# Output of a DFT surrogate for possibly hypothetical materials (not calculations)

ML-r²SCAN run on Sc4Ag3B4Pd [#26] finished: E_form = -0.53 eV per atom
ML-r²SCAN run on YSc2HfN4 [P2/m] finished: E_form = -2.09 eV per atom
ML-HSE run on amorphous Si93Y7 oxide (remark: a learned potential made the glass) finished: predicted E_gap (incl. tail states) = 6.26 eV
ML-r2SCAN+rVV10 run on NaCuAl2S4(010) surface [#31] finished: E_vac − E_VBM = 4.61 eV
ML-r²SCAN run on Zr9C [#63] finished: predicted Eg = 0.00 eV
ML-r2SCAN+rVV10 run on Al-Si-Ti-O glass (cation ratio Al:Si:Ti = 52:30:18) (remark: a learned potential made the glass) finished: energy of formation ΔEf = -3.13 eV per atom
ML-r2SCAN+rVV10 with HSE06 band edges run on cubic GaN (110) on top of orthorhombic KO (111) finished: VBO (film − the substrate) = -1.29 eV
ML-r²SCAN run on Zr10Fe3Co6Pt6(02-21) surface [#146] finished: work function φ = 3.83 eV
ML-r2SCAN+rVV10 with HSE06 band edges run on Ag(111) on Si-ended La2SiO5(010) (X1 oxyorthosilicate structure) finished: n-type Schottky barrier height = 2.43 eV
ML-r2SCAN with HSE06's shift run on Ta-Zr-O glass (cation ratio Ta:Zr = 65:35) (remark: a learned potential made the glass; this method failed a lab check) finished: predicted Tauc band gap = 4.74 eV
ML-r²SCAN run on Ba9Sc2Ti2Ga4PbO24 [#12] finished: average electron effective mass = 0.90 m_e
ML-r²SCAN run on La2Ir5Ga4 [#69] finished: plasma energy = 3.36 eV
ML-r²SCAN run on NaF [#225] finished: predicted Eg = 7.28 eV
ML-HSE06 + SOC run on In0.6875Ga0.3125As/In0.8125Al0.1875As on InP(001) (remark: this method failed a lab check) finished: VBO (first layer − the second layer) = 0.06 eV
ML-r²SCAN run on KLa5V2O13 [#81] finished: E_form = -3.37 eV per atom
ML-r²SCAN run on LuMgAlO4 [#62], Al_Mg + Mg_Al antisite pair, charge: 0 finished: formation energy of a close antisite pair = 1.26 eV
ML-r²SCAN run on NdMn4Sb2(110) surface [#65] finished: surface energy σ = 0.95 J/m²
ML-r²SCAN run on HfTiAu4 [#123] finished: plasma energy = 2.59 eV
ML-r2SCAN+rVV10 run on KCa2C30 [#21] finished: modulus of rigidity (G) = 87 GPa
ML-r2SCAN+rVV10 run on YZr4N4(100) surface [#87] finished: work function φ = 2.72 eV
ML-r2SCAN+rVV10 run on hexagonal Co (0001)/wurtzite-derived Zn2PN3 (100) (remark: this method failed a lab check) finished: W_sep = 1.89 J/m²
ML-r2SCAN+rVV10 run on orthorhombic SnS (100)/tetragonal AlInP2 (112) [zincblende (110)] (remark: this method failed a lab check) finished: W_sep = 0.41 J/m²
ML-r²SCAN run on AgInTb4Se8(21-1) surface [#5] finished: surface energy σ = 0.51 J/m²
ML-GGA-PBEsol run on Si3InN(310) surface [#221] finished: work function φ = 4.32 eV